Calculated results with some random noise added

baddeleyite (ZrO2), complex of N in place of one O atom and a F atom at an interstitial site by approximate HSE06 (remark: N_O–F_i(+4) can rearrange into a lower defect; the host may rearrange around N_O–F_i(+4); N_O–F_i(+3) can rearrange into a lower defect; the host may rearrange around N_O–F_i(+3); N_O–F_i can rearrange into a lower defect) -> +4/+3 ionization level above the VBM 1.36 eV
polar orthorhombic HfO2, one N atom in place of a host O atom with the O monovacancy as its nearest neighbour by approximate HSE06 (remark: a level of N_O–v_O may be missing) -> transition level above valence band (0/-1) 3.91 eV
diamond cubic Si (space group Fd-3m), nearest-neighbor pair of substitutional Pt on the Si sublattice and B substituting for Si by approximate HSE06 -> transition level above valence band (+1/0) 0.06 eV
α-Al2O3, C in place of one Al atom next to a Zn atom occupying an Al site by approximate HSE06 -> location of ε(+2/+1) above the valence band edge -0.63 eV
4H-SiC, N_C-N_i pair by approximate HSE06 -> transition level above valence band (+2/+1) 0.5 eV